Surrogate-model predictions

ML-estimated r2SCAN+rVV10 predicts that a bcc W(110)/orthorhombic YGe3(021) junction has a work of separation (WoS) of 3.46 J/m^2.
ML-estimated r2SCAN+rVV10 gives a rhombohedral MgPdF6(0001)/palmierite-type Ba3P2O8(0001) junction a work of separation (WoS) of 0.82 J/m^2.
ML-estimated r2SCAN+rVV10 gives a bcc Na(100)/cubic V3Sn(110) junction a work of separation (WoS) of 1.29 J/m^2.
ML-estimated r2SCAN+rVV10 predicts that a cubic LaTe(100)/monoclinic Al2O3(100) junction (remark: this method failed a lab check: work of separation) has a work of separation (WoS) of 0.43 J/m^2.
ML-estimated r2SCAN+rVV10 gives a rhombohedral BiAlO3(11-20)/hexagonal CdSe(11-20) junction a work of separation (WoS) of 0.55 J/m^2.
ML-estimated r2SCAN+rVV10 gives a fluorite-type HgF2(100)/orthorhombic V2MoO8(010) junction a work of separation (WoS) of 0.9 J/m^2.
ML-estimated r2SCAN+rVV10 predicts that an anti-ThCr2Si2-type Gd2BiO2(001)/orthorhombic antiperovskite Ba3GeO(010) junction (remark: this method failed a lab check: work of separation) has a work of separation (WoS) of 1.2 J/m^2.
ML-estimated r2SCAN+rVV10 predicts that Fm-3m PbS(100) on Pnma Ca2Ge(100) has a work of separation (WoS) of 1.03 J/m^2.
ML-estimated r2SCAN+rVV10 predicts that a cubic V3Si(111)/tetragonal Sn(100) junction has a work of separation (WoS) of 2.94 J/m^2.
ML-estimated r2SCAN+rVV10 predicts that a β-ThCl4(001)/cubic GaSb(100) junction has a work of separation (WoS) of 0.32 J/m^2.
ML-estimated r2SCAN+rVV10 predicts that a fcc Pt(111)/rhombohedral BaGeF6(10-10) junction (remark: this method failed a lab check: work of separation) has a work of separation (WoS) of 0.34 J/m^2.
ML-estimated r2SCAN+rVV10 gives a tetragonal YSi2(103)/rhombohedral Zr3O(0001) junction a work of separation (WoS) of 3.21 J/m^2.